GaP/In0.1875Al0.8125As0.5625P0.4375 on GaAs(110)
functional: ML-HSE06 + SOC
remark: this method failed a lab check
CBO (In0.1875Al0.8125As0.5625P0.4375 − GaP): -0.04 eV